A machine-learned model estimated all of the following values to approximate the stated functional; they are not calculations or measurements. Some random noise has been added.

For B on the Zn sublattice and one Au atom in an interstitial position on neighbouring sites in ZnTe, we find the ML-estimated HSE06 defect binding energy (pair and separate parts all uncharged, positive means bound) to be 1.4 eV.
[ML-estimated HSE06] The binding energy (neutral pair relative to its separate neutral parts, positive if bound) for the C adatom adjacent to a vacancy left by a missing Mo atom in monolayer MoS2 is 2.0 eV.
With the ML-estimated HSE06 functional, the pairwise binding energy for Zn occupying one Ce site with one B atom in an interstitial position as its nearest neighbour in fluorite CeO2 (remark: all defects neutral) works out to 4.9 eV.
The pairwise binding energy that ML-estimated HSE06 assigns to a complex of a single Te atom replacing O and Co at an interstitial site at nearest-neighbour separation in GeO2 (P42/mnm) (remark: all defects neutral) is -0.4 eV.
The defect-pair binding energy (all species neutral, positive for attraction) for Ni on the In sublattice adjacent to the C_P substitutional defect in zinc-blende InP, according to ML-estimated HSE06, is -0.12 eV.
For Al2O3 (C2/m) with Te on the O sublattice sitting right next to the N interstitial (remark: all defects neutral), the binding energy expected from ML-estimated HSE06 is 0.65 eV.
